Estimates for ideal, clean interfaces

P-6m2 TaN(10-10) on P63/mmc Tc(10-10) by estimated r²SCAN+rVV10 → ideal work of separation 2.9 J/m²
Pm-3m NiAl(110) on I4/mcm W2B(211) by estimated r²SCAN+rVV10 → ideal work of separation 4.3 J/m²
RuAl(110) on Si-ended W5Si3(110) (W5Si3 structure) by estimated r²SCAN+rVV10 (remark: this method has passed no lab check, and failed one on pairs that react) → ideal work of separation 3.9 J/m²
V6Si5 (010) [Ibam]/ZrC (100) [Fm-3m] by estimated r²SCAN+rVV10 → ideal work of separation 3 J/m²